Surrogate-model predictions

crystal, symmetry, system, method, result
corundum (Al₂O₃), -, yttrium-nickel pair (Y_Al–Niᵢ), ML-estimated DFT-HSE06, "pairing energy (neutral pair from neutral constituents, energy cost of separating the pair) 0.3 eV"
wurtzite GaN, P63mc, Be on Ga's site next to interstitial Ni, ML-DFT-HSE06, "pairing energy (Be_Ga⁻¹ + Niᵢ⁺¹ -> (Be_Ga-Niᵢ)⁰, energy cost of separating the pair) 1.3 eV"
monoclinic HfO₂, P2₁/c, magnesium-chromium pair (Mg_Hf–Crᵢ), ML-estimated DFT-HSE06, "pairing energy (Mg_Hf⁻² + Crᵢ⁻¹ -> (Mg_Hf-Crᵢ)⁻³, energy cost of separating the pair) 0.04 eV"
hexagonal La₂O₃, P3̄m1, fluorine-manganese pair (Fᵢ–Mnᵢ), surrogate DFT-HSE06, "pairing energy (Fᵢ⁻¹ + Mnᵢ⁺⁴ -> (Fᵢ-Mnᵢ)⁺³, energy cost of separating the pair) 0.93 eV"
hafnon (HfSiO₄), -, tin-yttrium pair (Sn_Si–Y_Si), ML-predicted DFT-HSE06, "pairing energy (Sn_Si⁰ + Y_Si⁰ -> (Sn_Si-Y_Si)⁰, energy cost of separating the pair) 0.07 eV"
AlN (aluminum nitride), -, phosphorus-potassium pair (P_N–Kᵢ), ML-DFT-HSE06, "pairing energy (P_N⁰ + Kᵢ⁻¹ -> (P_N-Kᵢ)⁻¹, energy cost of separating the pair) 0.57 eV"